Calculated results with some random noise added

baddeleyite-type HfO2, Mg on Hf's site next to Ti on Hf's site / approximate HSE06 / binding energy (positive if they attract) (between neutral defects) 0.47 eV